These calculated values have been blurred a little, so none is exact.

Using approximate r²SCAN, we find that the energy relative to the main interface site (in place of Si, in the second atomic layer of Si) for Si0.75Ge0.25 on (001) Si with In substitution for either Ge or Si at the interface (areal density 1.69 × 10¹⁴ cm⁻²) (remark: the alloy is an ordered stand-in) is about 0.1 eV.
The entry for Fm-3m PaAs(100) on P-4m2 InGaP2(001) [zincblende (100)] (remark: this method failed a lab check: a barrier's change between two metals on one substrate) records the approximate r2SCAN+rVV10 with HSE06 band edges electron barrier as about 1.25 eV.
For strontium substituting for zirconium neighboring strontium substituting for zirconium in monoclinic zirconium dioxide (P2_1/c) (remark: the host may rearrange around Sr_Zr–Sr_Zr(-2)), approximate HSE06 gives the metastable transition level below conduction band (-2/-3) as 2.22 eV.
The approximate r2SCAN+rVV10 functional places the work of separation for tetragonal MoSi2(001)/monoclinic InTaO4(010) (remark: this method failed a lab check: work of separation) at 1.9 J/m².
Density functional theory with approximate HSE06 puts the metastable transition level below conduction band (-1/-2) for boron substituting for beryllium neighboring a beryllium vacancy in α-beryllia at about 0.7 eV.
This section concerns a solid solution of chromium in aluminum at a temperature of 850 K, whose free energy of segregation to grain boundaries in approximate r²SCAN is about 0.1 eV.
[approximate r²SCAN] The free energy of segregation to grain boundaries for a solid solution of aluminum in palladium at a temperature of 800 K is -0.02 eV.
The predicted segregation energy (from the interior of Al0.5Ga0.5As) for Te in place of As at the interface of Al0.5Ga0.5As on GaAs(001) (1.56×10¹⁴ per cm²), using approximate r²SCAN, is 0.0 eV.
The approximate r2SCAN+rVV10 with HSE06 band edges conduction offset (film less substrate) for cubic SiGe(110) with a half-Heusler VFeSb(110) overlayer is about 0.8 eV.
